Estimates for ideal, clean interfaces

crystal  functional  work of separation [J/m2]
rhombohedral AgScO2(01-12) on top of monoclinic CuNbO3(110)  ML-predicted r²SCAN+rVV10  1.28
cubic CdSe(110) on top of trigonal Er2O2Se(01-11)  ML-predicted r²SCAN+rVV10  0.43